Estimated by a model fitted to DFT

## rhombohedral RbSmS2(0001)/trigonal SrMg2Bi2(0001)
estimated r2SCAN+rVV10 results
interface separation energy: 0.24 J/m²

## orthorhombic RuAl2(001)/orthorhombic SrGa2Te4(010)
estimated r2SCAN+rVV10 results
interface separation energy: 0.63 J/m²

## Pm-3m YMg(110) on P-62m Pt2Ge(10-10)
estimated r2SCAN+rVV10 results
interface separation energy: 3.87 J/m²

## hexagonal Ru(10-10)/cubic ErMg(100)
estimated r2SCAN+rVV10 results
interface separation energy: 4.06 J/m²

## orthorhombic GeAsSe(001)/tetragonal Ba2HfS4(001)
estimated r2SCAN+rVV10 results
interface separation energy: 0.32 J/m²

## orthorhombic Cu2SnTe3(010)/orthorhombic PtGe2(101)
estimated r2SCAN+rVV10 results
interface separation energy: 0.92 J/m²

## cubic LiZn(100)/monoclinic Ga2O3(100)
estimated r2SCAN+rVV10 results
remark: this method failed a lab check: work of separation
interface separation energy: 1.23 J/m²

## orthorhombic ZrSi2(010)/cubic C(111)
estimated r2SCAN+rVV10 results
remark: this method failed a lab check: work of separation
interface separation energy: 5.26 J/m²

## rhombohedral LaAlO3(11-20)/orthorhombic BiVO4(010)
estimated r2SCAN+rVV10 results
interface separation energy: 1.02 J/m²

## rhombohedral Ni3S2(10-11)/tetragonal IrO2(110)
estimated r2SCAN+rVV10 results
interface separation energy: 1.55 J/m²

## Pnma Sr2Si(001) on Cmcm BaCu4S3(010)
estimated r2SCAN+rVV10 results
interface separation energy: 1.01 J/m²

## hexagonal ZrTe(10-10)/tetragonal NbAs(001)
estimated r2SCAN+rVV10 results
interface separation energy: 2.23 J/m²

## Ag(111)/TaSi2(10−11) interface
estimated r2SCAN+rVV10 results
remark: this method has passed no lab check, and failed one on pairs that react
work of interfacial separation per unit area: 2.29 J/m²

## P21/m ZrTe3(001) on I41/amd Mo2N(001)
estimated r2SCAN+rVV10 results
interface separation energy: 1.59 J/m²

## rhombohedral Ga2O3(01-12)/orthorhombic TlF(100)
estimated r2SCAN+rVV10 results
interface separation energy: 0.52 J/m²

## cubic Ti3AlN(100)/cubic Ca(111)
estimated r2SCAN+rVV10 results
interface separation energy: 1.57 J/m²

## tetragonal Ta2B(101)/tetragonal W2B(101)
estimated r2SCAN+rVV10 results
interface separation energy: 7.54 J/m²

## I4/mmm WSi2(001) on R-3 Mo3Te4(10-11)
estimated r2SCAN+rVV10 results
interface separation energy: 1.21 J/m²

## rhombohedral NaYS2(0001)/orthorhombic TlI(111)
estimated r2SCAN+rVV10 results
interface separation energy: 0.5 J/m²

## I4/mmm TaNi2(001) on I-42m Cu2HgSiTe4(103)
estimated r2SCAN+rVV10 results
remark: this method failed a lab check: work of separation
interface separation energy: 2.74 J/m²

## hexagonal Ti(0001)/cubic Mo3Si(100)
estimated r2SCAN+rVV10 results
interface separation energy: 5.15 J/m²

## tetragonal W5Si3(100)/cubic MgAg(110)
estimated r2SCAN+rVV10 results
interface separation energy: 2.14 J/m²

## tetragonal W2B(001)/hexagonal YCu5(10-10)
estimated r2SCAN+rVV10 results
interface separation energy: 3.85 J/m²

## Cr(110)/Mo2B(101) interface
estimated r2SCAN+rVV10 results
remark: this method has passed no lab check, and failed one on pairs that react
work of interfacial separation per unit area: 4.3 J/m²

## hexagonal Pd2Si(10-10)/tetragonal CaWO4(101)
estimated r2SCAN+rVV10 results
remark: this method failed a lab check: work of separation
interface separation energy: 0.71 J/m²

## Au(001)/RuB2(210) interface
estimated r2SCAN+rVV10 results
remark: this method has passed no lab check, and failed one on pairs that react
work of interfacial separation per unit area: 2.74 J/m²

## tetragonal TiAlN2(001) [rock salt (100)]/cubic NdB6(111)
estimated r2SCAN+rVV10 results
interface separation energy: 1.65 J/m²

## cubic YRh2(111)/rhombohedral RbLaSe2(0001)
estimated r2SCAN+rVV10 results
remark: this method failed a lab check: work of separation
interface separation energy: 0.65 J/m²

## rhombohedral PtCoO2(0001)/cubic Nb3Al2C(100)
estimated r2SCAN+rVV10 results
interface separation energy: 5.99 J/m²

## P4/mbm V3B2(100) on Fmmm Rb2P3(001)
estimated r2SCAN+rVV10 results
remark: this method failed a lab check: work of separation
interface separation energy: 0.74 J/m²

## tetragonal TiAl3(001)/hexagonal NbN(10-11)
estimated r2SCAN+rVV10 results
interface separation energy: 3.99 J/m²

## trigonal Ta2C(0001)/monoclinic Nb6C5(110)
estimated r2SCAN+rVV10 results
interface separation energy: 4.4 J/m²